Values estimated by a neural network for known or invented materials (not simulated directly).

ScPt in contact with AlSb (110) by ML-DFT (r2SCAN) -> interface energy 0.4 J/m²
Fe2(B2O4)(FPO4)2·2H2O (P-1) by ML-r2SCAN+U+rVV10 -> bulk modulus 57 GPa
amorphous As oxynitride with 12% N by ML-DFT (r2SCAN) (remark: a learned potential made the glass) -> formation energy -1.6 eV/atom
Hg0.25Zn0.75Te/CdSe0.8125Te0.1875 on InAs(001) by ML-HSE06 + SOC (remark: this method failed a lab check) -> hole barrier from the first layer into the second 0.7 eV